Machine-learning estimates, not calculations

ML-predicted r2SCAN+rVV10 run on R3̄ CrI₃(0001)/Fd3̄m Si(111) stack finished: W_sep = 0.7 J m⁻²
ML-predicted r2SCAN+rVV10 run on Pnma TiSi(110) on P213 PdGa(100) finished: W_sep = 2.4 J m⁻²
ML-predicted r2SCAN+rVV10 run on Ca(111) on MgF2(101) (rutile structure) (remark: this method failed a lab check: a work of adhesion's change between two substrates) finished: W_sep = 0.7 J m⁻²
ML-predicted r2SCAN+rVV10 run on I4/mmm WSi2(001) on Fm-3m CeO2(110) (remark: this method failed a lab check: work of separation) finished: W_sep = 1.8 J m⁻²